Estimated by a model fitted to DFT

monoclinic HfO2 in P21/c, Nb on Hf's site next to interstitial Co by ML-estimated DFT-HSE06 (remark: shallow levels aren't counted) => (4+/3+) defect level below the bottom of the conduction band 4.48 eV
alpha-alumina, Be–Na complex (Be_Al–Na_Al) by ML-estimated DFT-HSE06 (remark: shallow levels aren't counted) => (2+/+) defect level below the bottom of the conduction band 7.81 eV